Approximate values: calculated results with some random noise added.

For monolayer PtSSe stacked on monolayer PtTe$_2$, the conduction band offset E$_c$(top layer) − E$_c$(bottom layer) at the approximate r²SCAN+rVV10 with HSE06 band edges level of theory is about 0.32 eV.
In the case of the In$_{0.4375}$Ga$_{0.5625}$As$_{0.75}$P$_{0.25}$/InP$_{0.4375}$As$_{0.5625}$ heterojunction on a (001) InP substrate, the valence band offset E$_v$(first layer) − E$_v$(second layer) from approximate HSE06 + SOC is about 0.19 eV.
With the approximate r²SCAN functional, the interfacial segregation energy relative to bulk Si$_{0.5}$Ge$_{0.5}$ for substitutional Al on Ge or Si sites at the Si$_{0.5}$Ge$_{0.5}$/Si(110) interface (incorporated dose: 0.6x10^14 at/cm2) (remark: the alloy is an ordered stand-in) works out to 0.03 eV.
When Sc on Hf's site next to Sr on Hf's site in monoclinic HfO2 (P21/c) (remark: the host may rearrange around Sc_Hf–Sr_Hf(-1)) is treated with approximate PBE0, the ε(1-/3-) − E$_v$ is about 1.45 eV.
For the migration energy in the (0 0 1) plane of zinc interstitial migration in bulk 2H-WS$_2$ (P6$_3$/mmc, q = +2), approximate HSE06 yields 0.4 eV.
[approximate HSE06 + SOC] The conduction band offset E$_c$(second layer) − E$_c$(first layer) for In0.125Al0.1875Ga0.6875Sb/Al0.9375Ga0.0625Sb on InAs(110) is about 0.48 eV.
Applied to a vacancy of Se next to a vacancy of Se in zinc-blende ZnSe (F-43m), approximate HSE06 gives the E$_c$ − ε(2+/0) as 0.97 eV.
Note on the Ga$_{0.4375}$In$_{0.5625}$P/Ga$_{0.75}$In$_{0.25}$P heterojunction on a (001) GaAs substrate: valence band offset E$_v$(first layer) − E$_v$(second layer) with approximate HSE06 + SOC is 0.02 eV.
Checked the approximate r²SCAN interfacial segregation energy relative to bulk GaN for the Sc-on-Ga or Sc-on-In substitutional defect at the interface of In$_{0.25}$Ga$_{0.75}$N on (0001) GaN (incorporated dose: 0.95x10^14 at/cm2) (remark: a nearly equal site gives another shift) and got 0.03 eV.
At the approximate r²SCAN+rVV10 with HSE06 band edges level, the n-type barrier height for HgI$_2$(001) contacted by Th(100) (remark: this method failed a lab check: a barrier's change between two metals on one substrate) is about 0.15 eV.
For reference, the approximate r²SCAN vacancy–solute binding energy (positive values indicate attraction) for Re migration by the vacancy mechanism in Ir (Fm-3m, fcc, on Ir's site, paired with a vacancy of Ir) is -0.04 eV.
The short answer is that the approximate HSE06 + SOC valence band offset E$_v$(first layer) − E$_v$(second layer) for the Cd$_{0.5625}$Hg$_{0.4375}$Te/CdTe heterojunction on a (001) CdTe substrate is about 0.37 eV.
